1. hafnium zirconium sulfide (HfZrS6) (Pm, no. 6), S vacancy: ML-DFT-HSE06 (remark: further charges may be stable) acceptor level (-/0) above Ev 1.82 eV
2. Sn(100) in contact with rock salt-structured CaO(001): ML-r²SCAN+rVV10 with HSE06 band edges Schottky barrier to the conduction band 2.56 eV
3. AgSnF6 (Cmmm): ML-r²SCAN+rVV10 electron effective mass m* 7.2 mₑ
4. (11-20) Cs2Ce(PO4)2 surface (P-3m1, no. 164): an ML model of the study of adsorption in HSE06 (starting from r²SCAN's structures) Ead of F using HSE06 1.24 eV
5. β-In0.5Ga1.5O3/β-Al0.25In0.5Ga1.25O3 on β-Ga2O3(010): an ML model of a dielectric-dependent hybrid with spin–orbit coupling (remark: this method failed a lab check) Ec(β-Al0.25In0.5Ga1.25O3) - Ec(β-In0.5Ga1.5O3) 0.20 eV
6. MoAl5 on SiGe(001): ML-DFT-r2SCAN interfacial energy 1.14 J m-2
7. Lu8NbPo7Br8 (P4, no. 75): ML-r²SCAN+rVV10 predicted E_gap 0.48 eV
8. a-Ge31.4La3.9O57N7.8: an ML model of a learned potential mass density 3.95 g/cm³
9. lanthanum platinum fluoride (La3Pt4F7) (C2/m, no. 12): ML-DFT-r2SCAN ΔHf -2.93 eV atom⁻¹
10. yttrium molybdenum oxide (Y2MoO4) (P21/c, no. 14), neutral Y vacancy, Y-rich: ML-r²SCAN+U defect formation energy 5.49 eV
11. GaOBr (P4/nmm, no. 129), Se-on-Br substitution: ML-r²SCAN+rVV10 with HSE06 band edges (remark: further charges may be stable) donor level (0/+) above Ev 1.00 eV
12. cesium lithium thorium selenide (Cs2Li2ThSe4) (C222, no. 21), neutral Se vacancy, Se-rich: ML-r²SCAN+rVV10 defect formation energy 4.78 eV
13. monolayer GaS on Os(0001): ML-r²SCAN+rVV10 with HSE06 band edges (remark: this method failed a lab check) Schottky barrier to the conduction band 0.78 eV
14. K2SrHgF6 (P3): ML-DFT-r2SCAN electron effective mass m* 0.80 mₑ
15. Th3AsPN2 (P-1, no. 2): ML-DFT-HSE06 predicted E_gap 1.09 eV
16. calcium copper silicide (Ca5Cu2Si) (I4/mcm, no. 140): ML-DFT-r2SCAN rigidity modulus 18.1 GPa